* Ga6B4P10O39 (P3m1): ML-DFT-r2SCAN total (electronic + ionic) dielectric constant 6.14